Machine-learning estimates for possibly hypothetical materials (not simulated directly):

Ni3B on SiGe(001) by ML-r2SCAN → interface energy E_int 0.38 J m-2
TaSi2 on diamond(001) by ML-r2SCAN → interface energy E_int 4.44 J m-2
CaPb3 on Si(001), with interfacial Se by ML-r2SCAN → interface energy E_int 0.25 J m-2
YS on InP(001) by ML-r2SCAN → interface energy E_int 0.10 J m-2